Approximate values from a learned model for possibly hypothetical materials (not simulated directly).

- SrZn₂(AsO₄)₂ (space group P2₁/c), La(Sr): ML-DD-RSH-CAM (remark: further charges may be stable) (1+/0) defect level above the top of the valence band 6.58 eV
- Ca₂SiS₄ (space group P2₁), (10-1) surface, from the bulk band edges: ML-r²SCAN+rVV10 ionization energy 5.46 eV
- ZrTa₂Sb (space group P4/nmm): ML-r2SCAN B_0 114 GPa
- ZnIn₄Fe₁₀Si (space group I4/mmm): ML-r2SCAN shear elastic modulus 44.2 GPa
- BaCa₄W₂O₁₃ (space group Ima2): ML-r²SCAN and HSE06 high-frequency dielectric constant 3.47
- Ba₈Na₂₁Hg₃Ge₂₄ (space group P6₃/m), (10-10) surface: ML-RPBE RPBE-calculated hydrogen adsorption energy ΔE_H* -0.23 eV
- Nb₃Te₄ contact on O-terminated diamond(100): ML-r2SCAN interfacial energy σ -2.14 J/m2
- amorphous SiYON (33.2 at.% Si, 3.7 at.% Y, 45.4 at.% O and 17.7 at.% N): ML-r2SCAN (remark: a learned potential made the glass) formation energy per atom -2.38 eV atom⁻¹